Estimated by a model fitted to DFT

Crystal  Method  Remark  Work of separation W_sep [J m-2]
VIr3(100) (Pm-3m) grown on HfB12(100) (Fm-3m)  surrogate r²SCAN+rVV10  -  6.44
P4/nmm BaHBr(001) on Pm-3m Ca3PN(110)  surrogate r²SCAN+rVV10  -  0.25
BaSnO3(100) (Pm-3m) grown on Sr3P4(100) (Fdd2)  surrogate r²SCAN+rVV10  -  2.04
Co(111) (Fm-3m) grown on HfO2(101) (P4_2/nmc)  surrogate r²SCAN+rVV10  this method failed a lab check: work of separation  1.42
I-4 InPS4(100) on P4/nmm BaHI(001)  surrogate r²SCAN+rVV10  -  0.2
V8N(110) (P4_2/mnm) grown on In(101) (I4/mmm)  surrogate r²SCAN+rVV10  -  2.93
InGaN2(110) (Pmc2_1) [wurtzite (10-10)] grown on Cu2HgSiSe4(110) (Pmn2_1)  surrogate r²SCAN+rVV10  -  0.88
YCu5(10-10) (P6/mmm) grown on Ti2O3(01-12) (R-3c)  surrogate r²SCAN+rVV10  -  1.99